Estimates, from a fitted model

# ML-estimated polycrystalline Young's modulus [GPa]; ML-estimated energy of formation [eV/atom]; ML-estimated Debye temperature [K]; ML-estimated coefficient of thermal conductivity [W/(m K)]
Pt0.9Pd0.1: 180, 0.01, 240, 62
BeBi: 77, 0.14, 220, 28.4
Nb2 Ni1: 200, -0.15, 360, 12.9
Mg0.3In0.7C0.906Ni3: 170, -0.14, 330, 12.7
Hf0.36Ta0.43V0.147Rh0.063C: 440, -0.79, 540, 13.1
TiBa0.8Co0.2Sb: 68, -0.78, 210, 1.43
Ti3Si0.26Ge0.74C2: 320, -0.9, 730, 33.6
Nb0.75Ta0.25C0.996: 480, -0.73, 710, 51